Estimated by a model fitted to DFT

## baddeleyite (ZrO2), complex of a Te dopant on an O site and a Ba dopant on a Zr site
estimated HSE06 results
binding energy (positive if they attract) (Fermi level at the conduction band's bottom): 0.75 eV

## alpha-Al2O3 (R-3c), Ge on Al's site next to Sb on Al's site
ML-predicted HSE06 results
binding energy (positive if they attract) (between neutral defects): 0.46 eV

## beta-Si3N4, complex of a K dopant on a Si site and an In dopant on a Si site
ML-predicted HSE06 results
binding energy (positive if they attract) (In_Si(-1) + K_Si(+1) → In_Si–K_Si(0)): 0.85 eV

## 2H-MoS2, complex of a F dopant on a S site and a Ca dopant on a Mo site
estimated HSE06 results
binding energy (positive if they attract) (Ca_Mo(-1) + F_S(+1) → Ca_Mo–F_S(0)): 1.94 eV

## rutile SnO2, complex of a Sn vacancy defect and a Mn dopant on a Sn site
ML-predicted HSE06 results
binding energy (positive if they attract) (Mn_Sn(0) + v_Sn(-1) → Mn_Sn–v_Sn(-1)): 1.28 eV

## anatase (TiO2), complex of interstitial Ni and a Cl dopant on an O site
ML-estimated HSE06 results
binding energy (positive if they attract) (Fermi level at the host's own trapped hole's level): -1.54 eV

## InGaZnO4 (P2/m, no. 10), complex of an In vacancy defect and a Ti dopant on a Ga site, ordered alloy phase
surrogate HSE06 results
binding energy (positive if they attract) (Fermi level at the conduction band's bottom): 1.1 eV

## diamond-cubic Ge (Fd-3m, no. 227), complex of interstitial O and substitutional Zn
estimated HSE06 results
binding energy (positive if they attract) (between neutral defects): 0.21 eV

## rutile GeO2 (P42/mnm, no. 136), complex of a Cl dopant on an O site and an As dopant on a Ge site
estimated HSE06 results
binding energy (positive if they attract) (As_Ge(+1) + Cl_O(+1) → As_Ge–Cl_O(+2)): -0.52 eV

## Si2N2O (Cmc21, no. 36), complex of an Y dopant on a Si site and a Nb dopant on a Si site
ML-predicted HSE06 results
binding energy (positive if they attract) (Nb_Si(+1) + Y_Si(0) → Nb_Si–Y_Si(+1)): 0.56 eV

## diamond cubic Si, complex of interstitial Si and interstitial H
ML-predicted HSE06 results
binding energy (positive if they attract) (H_i(+1) + Si_i(0) → H_i–Si_i(+1)): 2.53 eV

## beta-Ga2O3, complex of a Si dopant on a Ga site and a Nb dopant on a Ga site
estimated HSE06 results
binding energy (positive if they attract) (between neutral defects): 0.01 eV

## 4H-SiC, complex of interstitial Na and interstitial N
ML-predicted HSE06 results
binding energy (positive if they attract) (between neutral defects): 2.45 eV

## monoclinic HfO2 (P21/c, no. 14), complex of interstitial K and a Ta dopant on a Hf site
ML-estimated HSE06 results
binding energy (positive if they attract) (between neutral defects): 0.94 eV

## MgO (Fm-3m), B on Mg's site next to Sb on Mg's site
surrogate HSE06 results
binding energy (positive if they attract) (between neutral defects): 2.42 eV

## cubic diamond (C), complex of substitutional Te and substitutional B
surrogate HSE06 results
binding energy (positive if they attract) (B_C(-1) + Te_C(+1) → B_C–Te_C(0)): 1.77 eV